crystal & symmetry & case & functional & remark & (0/-) charge transition level above the VBM [eV] \\
\hline
BeTe & F-43m & N on Te's site & ML-r²SCAN with HSE06 band edges & further charges may be stable & 0.10 \\